Surrogate-model predictions

We ran ML-r2SCAN+rVV10 on C2/c LiTa3O8(010) on R-3c GaF3(01-12) and found that its work of separation is 1.14 J/m². When Pm-3n Mo3Ge(100) on F-43m BeS(100) is calculated with ML-r2SCAN+rVV10 (remark: this method failed a lab check: work of separation), the work of separation is 2.44 J/m². We ran ML-r2SCAN+rVV10 on YH2(111) (Fm-3m) grown on Sr2Ru3O10(100) (C2/m) and found that its work of separation is 3.39 J/m². When Hf(10-10) (P6_3/mmc) grown on Mn2Au(103) (I4/mmm) is calculated with ML-r2SCAN+rVV10, the work of separation is 3.38 J/m².